Compound & Symmetry & Method & Remark & Maximum on-site magnetic moment [μ_B] \\
\hline
Co2FeTb3La3Ba3O15 & P4bm, tetragonal & ML-r2SCAN+U & 4f moments left out & 3.6 \\
VTa4MgO12 & P1, triclinic & ML-r2SCAN+U & - & 2.2 \\